LaSeS [P21/c] was studied in ML-TASK, where its estimated bandgap energy equals 0.6 eV.
amorphous Si17.4Al8.7Ta7.4O66.4 was studied in an ML model of a learned potential, where its specific mass equals 3.4 g/cm³.
a Nb4Rh(010) slab [Fmmm] was studied in ML-r2SCAN, where its γ_surf equals 2.3 J m⁻².
Mo3Os on BAs(001) was studied in ML-r2SCAN, where its interfacial energy γ equals 1.5 J m⁻².